Estimates for ideal, clean interfaces

| crystal | method | work of separation (WoS) [J/m^2] |
|---|---|---|
| rhodium monotelluride (10$\bar{1}$0) grown on Cu$_{6}$Sn$_{5}$ (001) | ML-predicted r2SCAN+rVV10 | 1.3 |
| zinc silicon arsenide (100) grown on zinc gallium selenide (001) | ML-predicted r2SCAN+rVV10 | 1 |